Machine-learning estimates, not calculations

{"compound": "cubic Pd3Sn (100)/cubic TiNiSn (100)", "method": "ML-estimated r2SCAN+rVV10", "remark": "this method failed a lab check: work of separation", "work of separation [J/m²]": 3.3}
{"compound": "TiO2 (112) (I41/amd)/tetragonal BaMoO4 (001)", "method": "ML-estimated r2SCAN+rVV10", "work of separation [J/m²]": 1.05}
{"compound": "rhombohedral NiS (11-20)/hexagonal VB2 (10-12)", "method": "ML-estimated r2SCAN+rVV10", "work of separation [J/m²]": 3.07}
{"compound": "B2 TiRe (100)/MAX-phase Ti2GaN (0001)", "method": "ML-estimated r2SCAN+rVV10", "work of separation [J/m²]": 5.59}
{"compound": "orthorhombic NaAlF4 (010)/cubic CdS (110)", "method": "ML-estimated r2SCAN+rVV10", "work of separation [J/m²]": 0.26}
{"compound": "monoclinic Cu2GeSe3 (010)/orthorhombic CaTiO3 (001)", "method": "ML-estimated r2SCAN+rVV10", "work of separation [J/m²]": 0.91}
{"compound": "orthorhombic BaCO3 (001)/6H SiC (0001)B", "method": "ML-estimated r2SCAN+rVV10", "work of separation [J/m²]": 1.46}
{"compound": "trigonal Hf2N2S (0001)/trigonal SrMg2Bi2 (0001)", "method": "ML-estimated r2SCAN+rVV10", "work of separation [J/m²]": 0.83}